## 1T-CrSe2, Cr/Se site exchange, charge: 0
ML-r²SCAN+rVV10 results
antisite pair formation energy (nearby sites): 2.94 eV

## C2O6Ti (P2_1/c)
ML-r²SCAN results
modulus of rigidity: 27.3 GPa